InMg on amorphous HfSiO4 by ML-DFT-r2SCAN (remark: a learned potential made the glass; this method failed a lab check) -> EWF 3.74 eV
InxGa1−xAs (x = 0.25)/GaAs1−xSbx (x = 0.5625) heterostructure, (001) orientation, at the in-plane lattice constant of InP by ML-HSE06 + spin-orbit coupling (remark: this method failed a lab check) -> conduction band offset ΔEc (positive if lower in In0.25Ga0.75As) 0.44 eV
Rb2NpBr2Cl4 (I4/mmm, no. 139) by ML-DFT-HSE06 -> predicted energy band gap 3.43 eV
I4/mmm OsAl2(001) on I4/mmm Sr3Ti2O7(001) by ML-r2SCAN+rVV10 with HSE06 band edges -> valence band offset ΔEv (positive if lower in Sr3Ti2O7) 2.98 eV
BL LuLaBr6 by ML-r2SCAN+rVV10 (remark: this method failed a lab check) -> work of adhesion 0.256 J m-2
Cs2Li2Tc2O3(PO4)2 (R32) by ML-DFT-HSE06 -> ΔEf -2.08 eV per atom
AlCoIrPt (Fm-3m), (110) surface by ML-RPBE -> adsorption energy of atomic sulfur at the GGA-RPBE level -1.67 eV
CuPtSb(111) slab (F-43m, no. 216) by ML-RPBE -> adsorption energy of atomic nitrogen at the GGA-RPBE level 1.95 eV